Estimated by a model fitted to DFT

estimated r²SCAN+rVV10 predicts that a B2 YbIn(100)/tetragonal SrNb4O6(001) stack has a separation work of 1.82 J/m2.
estimated r²SCAN+rVV10 gives Mg(0001) on SrHfO3(001) (orthorhombic perovskite structure) (remark: this method failed a lab check: a work of adhesion's change between two substrates) an ideal work of separation (W_sep) of 0.93 J/m2.
estimated r²SCAN+rVV10 predicts that a tetragonal MoB(001)/SiC(110) (F-43m) stack (remark: this method failed a lab check: work of separation) has a separation work of 3.35 J/m2.
estimated r²SCAN+rVV10 predicts that a Sc(0001)/OsO2(101) (rutile structure) stack (remark: this method has passed no lab check, and failed one on pairs that react) has an ideal work of separation (W_sep) of 5.82 J/m2.
estimated r²SCAN+rVV10 gives a cubic Cu3Au(110)/monoclinic Cu2SiSe3(010) stack (remark: this method failed a lab check: work of separation) a separation work of 1.62 J/m2.
estimated r²SCAN+rVV10 predicts that an orthorhombic Nb2B3(010)/trigonal HfSe2(0001) stack (remark: this method failed a lab check: work of separation) has a separation work of 1.6 J/m2.
estimated r²SCAN+rVV10 gives a monoclinic Co2Al9(101)/cubic TaN(100) stack a separation work of 2.44 J/m2.
estimated r²SCAN+rVV10 predicts that an orthorhombic Pb2OClF(010)/tetragonal InGaAs2(001) [zincblende (100)] stack has a separation work of 0.48 J/m2.
estimated r²SCAN+rVV10 predicts that a face-centered cubic Al(110)/body-centered cubic Na(111) stack has a separation work of 0.95 J/m2.
estimated r²SCAN+rVV10 predicts that a cubic SrCl2(110)/cubic SrTiO3(110) stack has a separation work of 0.61 J/m2.
estimated r²SCAN+rVV10 predicts that a cubic Ge(110)/cubic PtP2(100) stack has a separation work of 2.17 J/m2.
estimated r²SCAN+rVV10 gives Pm-3m LuMg(100) on Pm-3m HoHg(110) a separation work of 2.28 J/m2.
estimated r²SCAN+rVV10 predicts that a cubic Laves phase LuIr2(100)/hexagonal GaN(11-20) stack (remark: this method failed a lab check: work of separation) has a separation work of 2.79 J/m2.
estimated r²SCAN+rVV10 predicts that a hexagonal C(0001)/body-centered cubic Mo(111) stack has a separation work of 1.1 J/m2.
estimated r²SCAN+rVV10 gives a cubic LaNi2(100)/H-phase Ti2AlN(0001) stack a separation work of 3.72 J/m2.
estimated r²SCAN+rVV10 gives Fm-3m LaTe(100) on P213 OsSi(100) (remark: this method failed a lab check: work of separation) a separation work of 2.96 J/m2.
estimated r²SCAN+rVV10 predicts that P6/mmm NbAu2(10-10) on R-3m CaGa2As2(10-14) (remark: this method failed a lab check: work of separation) has a separation work of 2.52 J/m2.
estimated r²SCAN+rVV10 predicts that a Mg(0001)/AlF3(11−20) (rhombohedral trifluoride structure) stack (remark: this method failed a lab check: a work of adhesion's change between two substrates) has an ideal work of separation (W_sep) of 0.44 J/m2.
estimated r²SCAN+rVV10 gives Cmcm CaPtO3(110) on Ama2 Sr2SnS4(010) a separation work of 1.05 J/m2.
estimated r²SCAN+rVV10 predicts that Fm-3m Ir2P(110) on P-3m1 Ni2In3(01-11) has a separation work of 2.65 J/m2.
estimated r²SCAN+rVV10 gives Pbam Ru5Si3(100) on Pnma InSbS3(001) (remark: this method failed a lab check: work of separation) a separation work of 2.9 J/m2.
estimated r²SCAN+rVV10 predicts that a cubic Si(110)/distorted antiperovskite Ca3AsN(100) stack has a separation work of 1.69 J/m2.
estimated r²SCAN+rVV10 predicts that I4/mcm Hf2Ge(101) on I41/amd Sn(101) has a separation work of 2.43 J/m2.
estimated r²SCAN+rVV10 predicts that a rhombohedral Pd20Te7(01-12)/cubic Ge(100) stack (remark: this method failed a lab check: work of separation) has a separation work of 2.04 J/m2.
estimated r²SCAN+rVV10 gives a half-Heusler ZrCoBi(110)/monoclinic Cu2SiSe3(010) stack a separation work of 1.7 J/m2.
estimated r²SCAN+rVV10 predicts that a chalcopyrite CuBS2(103)/orthorhombic BiNbO4(010) stack has a separation work of 0.32 J/m2.
estimated r²SCAN+rVV10 gives a hexagonal CuS(0001)/orthorhombic Rb2Se3(110) stack (remark: this method failed a lab check: work of separation) a separation work of 0.48 J/m2.
estimated r²SCAN+rVV10 gives a FeB-type TiB(001)/tetragonal Nb3Si2(100) stack a separation work of 4.06 J/m2.
estimated r²SCAN+rVV10 gives La(111) on MgF2(101) (rutile structure) (remark: this method failed a lab check: a work of adhesion's change between two substrates) an ideal work of separation (W_sep) of 0.73 J/m2.
estimated r²SCAN+rVV10 gives a MgCu2-type YNi2(111)/trigonal MgBr2(0001) stack (remark: this method failed a lab check: work of separation) a separation work of 0.44 J/m2.
estimated r²SCAN+rVV10 predicts that a Mg(0001)/Si-terminated Mo5Si3(110) (W5Si3 structure) stack (remark: this method has passed no lab check, and failed one on pairs that react) has an ideal work of separation (W_sep) of 1.75 J/m2.
estimated r²SCAN+rVV10 predicts that a γ-Li3PO4(100)/rhombohedral Ba2PCl(10-14) stack has a separation work of 0.77 J/m2.